Values estimated by a neural network for materials that may not exist

MoAgSi<sub>2</sub> (space group C2/m, monoclinic), (131)-oriented surface
functional: ML-r2SCAN
work function: 4.6 eV